A fitted model's guesses for possibly hypothetical materials.

With ML-HSE06+SOC, we obtain for the Al0.9375In0.0625As–Ga0.5Al0.5As heterointerface on a (110) In0.0625Al0.9375As substrate (remark: this method failed a lab check) a valence band lineup (In0.0625Al0.9375As measured from Al0.5Ga0.5As) of -0.25 eV.
With ML-r2SCAN, we obtain for amorphous SiO2/HfO2 with an oxide layer of Y (remark: a learned potential made the glass; this method failed a lab check; the HfO2 is largely crystalline) a Vt shift of -0.389 V.
With ML-HSE06, we obtain for glassy aluminum oxynitride (N/(N+O) = 0.3) (remark: a learned potential made the glass) an estimated band gap (tail states included) of 3.90 eV.
Calculations on an Y4C5(100) contact on HfMo2O8(001) (C2/c) with ML-r2SCAN+rVV10 with HSE06 band edges (remark: this method failed a lab check) yield a Schottky barrier Φn of 0.43 eV.
With ML-r2SCAN+rVV10, we obtain for C15H15N3O5S (No. 2) an E_f of -0.22 eV atom⁻¹.
Calculations on the ZnWO4(010) (wolframite type)–Co(0001) interface with ML-r2SCAN+rVV10 (remark: this method failed a lab check) yield a work of separation (WoS) of 1.10 J m⁻².
Calculations on AcSi3BIr6 (No. 12) with ML-r2SCAN yield a modulus of elasticity in shear of 104 GPa.
Calculations on NaY3GeS3 (I4132) with ML-r2SCAN+rVV10 yield an E_f of -1.93 eV atom⁻¹.
Calculations on HgNaCl3 (No. 62) with ML-r2SCAN+rVV10 yield an effective mass of electrons of 0.63 m_e.
Calculations on the (001) surface of As15Ge2S16Br15 (No. 1) with ML-r2SCAN+rVV10 yield a surface formation energy of 0.15 J m⁻².
With ML-r2SCAN with hybrid band edges, we obtain for Sr0.8Ti0.2O1.2 on 4H-SiC (remark: a learned potential made the glass; this method failed a lab check) an electron injection barrier of -0.26 eV.
With ML-BEEF-vdW, on RPBE's structures, we obtain for the (001) surface of MnPt2Mg2 (No. 71) a S adsorption energy (BEEF-vdW) of -1.51 eV.